Estimates, from a fitted model

Columns: ML-estimated band gap [eV]; ML-estimated thermal conductivity [W/(m K)]; ML-estimated volume modulus [GPa]; ML-estimated volume per atom [Å³]; ML-estimated enthalpy of formation [eV/atom]
Na$_2$TeWO$_6$: 3.9 1.27 42.4 14.22 -1.92
Sc$_{0.58}$Ga$_{0.42}$N: 2.7 7.2 188 11.13 -1.42
Li$_9$SbAs$_4$O$_{13}$: 4.3 1.95 44.5 12.21 -1.97
ZnS$_{0.8}$Ru$_{0.2}$: 2.1 2.99 78 18.07 -0.75
Sb2MoI2O11: 3.0 2.19 51 14.66 -1.24
AgLaSe$_2$: 1.7 0.92 56 25.7 -1.49
Hg$_{0.8}$Zn$_{0.2}$S: 1.1 0.89 60 23.9 -0.38
Pb$_3$Ta$_2$MgO$_9$: 3.7 1.46 111 13.38 -2.37
Al0.39Sn0.61O2: 4.4 29.1 216 10.74 -2.38
VFe$_{0.9}$Cu$_{0.1}$Sb: 0.23 7.5 114 16.29 -0.21
SnAlCsSe$_4$: 2.4 0.80 16.3 33.2 -0.97
AgBiO$_{0.99}$Se$_{1.01}$: 1.0 0.59 76 19.12 -0.66
NbO$_2$F$_{0.6}$Cl$_{0.4}$: 3.1 2.60 41.8 15.85 -2.80
ZnGdAlS4: 3.5 1.39 63 21.4 -1.64
In2FeS3.9Se0.1: 1.4 2.15 56 22.1 -0.69
Cd$_3$Ti$_4$CaO$_{12}$: 3.1 2.10 189 11.28 -2.77